Rough figures, taken from calculations and perturbed at random

Task: estimate the approximate HSE result for the H_i–Hf_Al complex in α-aluminum(III) oxide.
Answer: complex binding energy for Hf_Al^{•} + H_i^{•} -> (Hf_Al–H_i)^{••} (energy released on pairing) -0.21 eV

Q: What does approximate HSE give for Ga on Ge's site next to Si on Ge's site in rutile GeO2 (space group P42/mnm)?
A: The (+/0) CTL above the VBM is 0.2 eV.

Q: What does approximate HSE give for the C_N–C_N complex in disilicon dinitride oxide (Si2N2O) (space group Cmc2_1)?
A: The complex binding energy for C_N′ + C_N^{×} -> (C_N–C_N)′ (energy released on pairing) is -0.09 eV.

Task: estimate the approximate r²SCAN result for Cu migration by the vacancy mechanism in CaF2 (space group Fm-3m) (fluorite-type, on Ca's site, paired with a vacancy of Ca, charge -2, unpaired electrons: 1).
Answer: E_m (3D) 1.88 eV